A machine-learned model estimated all of the following values to approximate the stated functional; they are not calculations or measurements. Some random noise has been added.

Based on ML-r2SCAN, the relaxed separation work (lower of the values for leaving the impurity on the film or on the substrate) for an interface holding 1.9 N atoms per square nanometre between Ba(110) and rock salt-type MgO(001) (remark: not checked against measurements) is estimated at 0.1 J/m2.
Here the sequential binding energy (energy with which the preformed neutral cluster holds one further neutral interstitial) for Pd at an interstitial site added to the vacancy-centred ZnV cluster in germanium is given by ML-HSE06 as 3.2 eV.
When a film of Ta(110) on rock salt-type MgO(110) with 1.0e15 atoms/cm² of H at the interface (remark: this method failed a lab check: a work of adhesion's change between two substrates) is treated with ML-r2SCAN+rVV10, the relaxed interfacial work of separation is 1.6 J/m².
Q: What is the ML-r2SCAN+rVV10 work of adhesion (energy per area to part the interface into relaxed surfaces, leaving the impurity where the energy is lower) for Cu(111) on anti-anatase-type Mo2N(001) with 2.8e14 H atoms per square centimetre between them (remark: this method has passed no lab check, and failed one on pairs that react)? A: 2.7 J/m².
The ML-r2SCAN work of separation (relaxed separated slabs minus the joined interface, per unit area, with the impurity on its preferred side) for ZrO2(111) (baddeleyite structure) coated with AgMg(110), with Al at an areal density of 3.4 nm^-2 at the boundary (remark: not checked against measurements) is about 1.1 J/m2.
The ML-HSE06 number for the complex binding energy (sum of the two neutral formation energies minus that of the neutral pair) of a complex of the Na_Hf substitutional defect and one H atom in an interstitial position at nearest-neighbour separation in HfO2 (Pca21) is about 5.4 eV.
The value we adopt for the ML-HSE06 pair stabilization energy (energy saved by combining two neutral defects into a neutral complex) of germanium with N at an interstitial site sitting right next to Sr on the Ge sublattice is 2.1 eV.
We report the ML-r2SCAN impurity-modified work of separation for Ir(111) on ZnAl2O4(001) (spinel structure) with 9.2 atoms of N per square nanometre trapped beneath the film (remark: not checked against measurements) as 0.3 J/m2.
ML-r2SCAN | S on the Si sublattice at the buried interface of Ru-covered Si(111) (remark: an idealized interface) | segregation energy per atom (most stable interface position minus a position inside the semiconductor) | -2.21 eV
Here the relaxed separation energy per unit area for Al3Sc(111)/B-ended HfB2(0001) (aluminium diboride structure) with 6.3e14 N atoms per square centimetre between film and substrate (remark: not checked against measurements) is given by ML-r2SCAN as 2.09 J/m².
Using ML-HSE06, we find that the interstitial detachment energy (cost of moving the added interstitial far from the cluster, all species neutral) for a vacant site bordered by three P in substitutional positions in silicon with vanadium at an interstitial site attached is 2.8 eV.
